Approximate values from a learned model for real and hypothetical materials (not simulated directly):

When monolayer arsenene on Pd(110) is calculated with ML-r2SCAN+rVV10, the unrelaxed work of separation is 2.64 J/m².
When monoclinic ZnSi2PN5 (space group P21, No. 4) is calculated with ML-r2SCAN, the formation energy is -0.89 eV/atom.
When hexagonal magnesium uranium nickel carbide Mg3U4NiC8 (space group P63mc, No. 186) is calculated with ML-r2SCAN, quasi-harmonic to first order, the mean linear thermal expansion at 300 K by r2SCAN is 8.0 10⁻⁶/K.
When the interface of AlAs1−xPx (x = 0.9375) with InxGa1−xAs (x = 0.0625), pseudomorphic on GaAs(001) is calculated with ML-HSE06+SOC (remark: this method failed a lab check), the electron barrier from the first layer into the second is 0.23 eV.
When the interface of AgTaxNb1−xO3 (x = 0.25) with SrSnO3, pseudomorphic on La0.5Y0.5Al0.5Sc0.5O3(001) is calculated with an ML model of a dielectric-dependent hybrid+SOC (remark: this method failed a lab check), the hole barrier from the first layer into the second is 1.51 eV.
We ran ML-r2SCAN on Fe and Hf on each other's sites in tetragonal Hf4TaFe5 intermetallic (space group P4/mmm, No. 123) (charge: 0) and found that its energy to exchange two nearby atoms is 2.54 eV.
We ran ML-r2SCAN+rVV10 on a (105)-oriented tetragonal nickel iron thorium nitride Ni2Fe2Th5N9 surface (space group I4/mmm, No. 139) and found that its work function is 3.47 eV.
We ran ML-HSE06 on triclinic CAs2O5 (space group P1, No. 1) and found that its predicted band gap is 5.14 eV.